Estimates for ideal, clean interfaces

[surrogate r2SCAN+rVV10] Ni2Si(001) grown on Ta3Al2C(110): work of separation W_sep = 4.5 J/m^2
[surrogate r2SCAN+rVV10] ScPt3(110) grown on cubic La2O3(110) (remark: this method failed a lab check: work of separation): work of separation W_sep = 2 J/m^2